Crystal & Symmetry & Theory & Imaginary dielectric function ε$_2$ (interband only) at 0.75 eV \\
\hline
Sc2MgCr & Cmmm & ML-DFT (r2SCAN) & 35.5 \\
Cr$_2$MnP & Immm & ML-DFT (r2SCAN) & 31.9 \\
KNi$_2$Ge$_2$ & I4/mmm & ML-DFT (r2SCAN) & 16.1 \\
NbPt$_2$Al$_3$ & P6/mmm & ML-DFT (r2SCAN) & 29.8 \\
YCu$_3$Sb$_3$ & P6$_3$/m & ML-r2SCAN+rVV10 & 36.2 \\
Y$_3$Pt$_{12}$Zn & Pmm2 & ML-DFT (r2SCAN) & 48.9 \\
Mg$_3$IrPd$_2$ & Cmmm & ML-DFT (r2SCAN) & 38.9 \\
In$_2$FePd$_6$Pt$_6$Au & C222 & ML-DFT (r2SCAN) & 65 \\
TbMnV2Fe2B4 & Pbam & ML-DFT (r2SCAN) & 41.5 \\
TaNiPt$_6$ & Fmmm & ML-DFT (r2SCAN) & 69 \\
Ni$_3$Ga$_3$Al & I4$_1$/acd & ML-DFT (r2SCAN) & 34.5 \\
Zr$_2$MgCu$_2$ & P4/mbm & ML-DFT (r2SCAN) & 46.0 \\
Sc$_3$In$_2$Ga$_9$ & Immm & ML-DFT (r2SCAN) & 69 \\
Ca$_6$Y$_4$Zn$_5$Ga$_3$Si$_2$ & P3m1 & ML-DFT (r2SCAN) & 31.8 \\
Y$_2$K$_9$Pt & P4/mmm & ML-DFT (r2SCAN) & 23.5 \\
BaMgCo & R-3m & ML-r2SCAN+rVV10 & 31.1 \\
Zn$_6$Rh$_5$Au & Cmmm & ML-DFT (r2SCAN) & 24.5 \\
Li$_2$LaZn$_3$O$_8$ & P2$_1$/m & ML-r2SCAN+U & 8.3 \\
Ca$_3$LaMg$_3$Ga$_{11}$Rh$_2$ & P$\bar{6}$m2 & ML-DFT (r2SCAN) & 46.6 \\
AlGa$_2$Pd$_2$Rh & P4/mbm & ML-DFT (r2SCAN) & 31.2 \\
Ta4V3Pd & P4/mmm & ML-DFT (r2SCAN) & 68 \\
Sc6AsAg3Se2 & C2/m & ML-r2SCAN+rVV10 & 34.1 \\
At$_2$Pd & Fd$\bar{3}$m & ML-DFT (r2SCAN) & 18.8 \\
Ni4IrPd & P4/mmm & ML-DFT (r2SCAN) & 80 \\